Estimates, from a fitted model

For each compound: ML-estimated band gap energy [eV]; ML-estimated static dielectric constant; ML-estimated polycrystalline bulk modulus [GPa]
SbCl: 1.53 18.5 17.2
Cu0.04Co1.96O3: 1.40 14.4 210
BaSiAg₂Se₄: 1.79 11.7 42.3
AsBr₃O: 2.80 5.6 9.9
In₂Bi₃S₇I: 1.56 44.3 36.1
CsSn₀.₂₃Ge₀.₇₇Br₃ (R3m, no. 160): 2.34 16.4 14.7
Na₃YbV₂O₈: 3.30 10.1 76
Mo₀.₉₉Re₀.₀₁Se₂: 1.42 13.8 45.7
Ba3N2: 0.82 34.6 36.7
PbPd(ClO₃)₄: 2.44 6.6 19.4
Ne₀.₉V₀.₁ (Fm3̄m, no. 225): 9.69 3.48 3.59
BaAg₁.₉₆Cu₀.₀₄SnSe₄: 1.41 12.9 34.5
H₂Si₆O₁₃: 8.17 4.78 52
Cu₁.₉₅ZnSn₀.₃₇Si₀.₃₂Ge₀.₃₂Se₄: 1.37 11.4 65
NdY₃S₆: 2.33 17.2 77
Rb₀.₂K₀.₈F (Fm3̄m, no. 225): 10.19 5.7 31.1